Compound; Method; Remark; Result
cubic perovskite KTaO3 (110) grown on cubic ZnS (110), coincidence cell 2; ML-r2SCAN+rVV10 with HSE06 band edges; -; barrier height for holes going from KTaO3 to ZnS -2.26 eV
hexagonal BN (0001) grown on CrVO4-type InVO4 (112); ML-r2SCAN+rVV10 with HSE06 band edges; -; barrier height for holes going from BN to InVO4 2.37 eV
P21 HfZrO4(001) [ferroelectric hafnia (100)] on Fm-3m LuN(100); ML-r2SCAN+rVV10 with HSE06 band edges; -; barrier height for holes going from HfZrO4 to LuN -2.84 eV
rhombohedral KPrS2 (10-14) grown on tetragonal SnO2 (100), coincidence cell 2; ML-r2SCAN+rVV10 with HSE06 band edges; 4f levels left out; barrier height for holes going from KPrS2 to SnO2 2.27 eV